Sc3Bi2S (P-3m1) | ML-r2SCAN | electrical resistivity at 300 K 48 μΩ·cm
Au2 Pt13(110) (P-1, No. 2) | ML-r2SCAN | vacuum work function 5.51 eV
I12H12Cl4N2Pt (P-1) | ML-r2SCAN+rVV10 | electron effective mass m* 0.94 mₑ
Ni$_2$B(101)–Fe(110) interface | ML-r2SCAN+rVV10 (remark: this method failed a lab check) | work of separation (WoS) 4.68 J/m²